Estimated by a model fitted to DFT

Within estimated HSE, the vacancy–N complex (Vac_O–N_O) in ferroelectric orthorhombic hafnia (remark: shallow levels aren't counted) is found to have a transition level ε(+1/0) measured from the VBM of 4.08 eV.